Compound, Symmetry, Theory, Remark, Result
triclinic AgGaHg2Te4, "P1, #1", ML-DFT (r2SCAN), -, electronic dielectric constant 12.2
rhombohedral CrLaO6RuSm, "R3m, #160", ML-hybrid DFT (HSE06), -, electronic dielectric constant 6.19
rhombohedral B2Dy3LaO9, "R-3m, #166", ML-DFT (r2SCAN), -, electronic dielectric constant 3.74
NaAl5Se8, Pcca, ML-hybrid DFT (HSE06), -, predicted energy gap 2.72 eV
orthorhombic As2Ba2Zn, "Ibam, #72", ML-r2SCAN and r2SCAN+rVV10, -, εs 20.0
a-Si25.1Lu14.8O35.5N24.6, -, ML-r2SCAN+rVV10, a learned potential made the glass, E 130 GPa
film of PdSb2 on ZnO(0001), -, ML-DFT (r2SCAN), -, interfacial energy 1.29 J m⁻²
InAs0.125P0.4375Sb0.4375–MgSSe (Se fraction 0.5625) heterointerface grown on In0.6Ga0.4As(001), -, ML-HSE06 + SOC, this method failed a lab check, valence band offset ΔEv (positive if lower in the second layer) 2.34 eV